# A fitted model's guesses for known or invented materials (not simulated directly)

Crystal  Symmetry  Method  Remark  Predicted band gap [eV]
CoFe$_{2}$S$_{4}$  Imma, orthorhombic  ML-HSE06 hybrid DFT  -  0.22
NdCd7Ge7P19  P21  ML-HSEsol  4f levels left out  1.42
Na3InMo6Se8  R-3  ML-HSE06 hybrid DFT  -  1.20
CoNiB$_{4}$S$_{4}$O$_{4}$  P6$_{3}$22, hexagonal  ML-GW (G0W0@r²SCAN)  -  1.97
Sr$_{3}$Al$_{2}$O$_{5}$Cl$_{2}$  I2$_{1}$3, cubic  ML-HSE06 hybrid DFT  -  5.81
SrLi2SnS4  I222  ML-DD-RSH-CAM with spin-orbit coupling  -  4.09
Ca$_{2}$PtTiO$_{6}$  P2$_{1}$/c, monoclinic  ML-HSE06 hybrid DFT  -  2.68
K2TlInS2O2  R-3m  ML-DD-r²SCANH with spin-orbit coupling  -  2.52
AcGaTeO$_{6}$  P$\bar{3}$1c, trigonal  ML-GW (G0W0@r²SCAN)  -  5.90
LiMgAlO$_{3}$  Cm, monoclinic  ML-G0W0 with spin-orbit coupling  -  7.50
HgCdPCl  Pmma, orthorhombic  ML-HSE06 with spin-orbit coupling  -  2.43
Pt$_{2}$SrC  I$\bar{4}$2d, tetragonal  ML-HSE06 hybrid DFT  -  0.00
P$_{8}$OsRh$_{3}$  P$\bar{4}$2m, tetragonal  ML-HSE06 hybrid DFT  -  0.00
FrTi$_{3}$F$_{9}$  C2/m, monoclinic  ML-HSE06 hybrid DFT  -  0.16
BaZn$_{15}$S$_{16}$  Pm, monoclinic  ML-GW (G0W0@r²SCAN)  -  3.50
SiGa$_{7}$As$_{6}$Te$_{2}$  P$\bar{4}$m2, tetragonal  ML-HSE06 hybrid DFT  -  0.00
Na$_{5}$Pm$_{2}$Sc$_{3}$Si$_{10}$O$_{30}$  P$\bar{1}$, triclinic  ML-GW (G0W0@r²SCAN)  4f levels left out  8.11
LiSrB$_{9}$O$_{15}$  R3c, rhombohedral  ML-HSE06 hybrid DFT  -  7.51
AcSn$_{4}$O$_{8}$  Aea2, orthorhombic  ML-HSE06 hybrid DFT  -  1.78
K2Ca3C5O11  Pnma  ML-GW (G0W0@r²SCAN)  -  7.37
SrLa(FeO4)2  I-4  ML-HSE06 hybrid DFT  -  1.02
Ba$_{3}$YHf$_{2}$O$_{9}$  P$\bar{3}$m1, trigonal  ML-HSE06 hybrid DFT  -  0.00
RbBaCa$_{2}$Br$_{7}$  R3m, rhombohedral  ML-HSE06 hybrid DFT  -  5.56
Sn12Ge11TeO48  P1  ML-HSE06 hybrid DFT  -  1.84
Mg$_{2}$TaVPd$_{2}$Rh$_{2}$  P6$_{3}$/mmc, hexagonal  ML-HSE06 hybrid DFT  -  0.00
Li$_{2}$SrCr$_{2}$Se$_{5}$  P6$_{3}$/mmc, hexagonal  ML-HSE06 hybrid DFT  -  1.36
K$_{8}$Na$_{8}$Pb$_{7}$GeF$_{48}$  P312, trigonal  ML-PBE0  -  6.58
Ba$_{2}$Sr$_{2}$Zr$_{2}$TiMnO$_{12}$  R$\bar{3}$m, rhombohedral  ML-HSE06 hybrid DFT  -  3.46
Nb$_{4}$Mo$_{2}$C$_{3}$As$_{3}$  C2/c, monoclinic  ML-HSE06 hybrid DFT  -  0.00
Sc$_{2}$(SrO$_{3}$)$_{2}$(SrO$_{4}$)  P2$_{1}$/c, monoclinic  ML-G0W0 with spin-orbit coupling  -  5.93
K$_{25}$ZrNb$_{7}$O$_{32}$  P1, triclinic  ML-HSE06 hybrid DFT  -  4.52
RbNaCdTe$_{2}$  I$\bar{4}$m2, tetragonal  ML-HSE06 hybrid DFT  -  2.01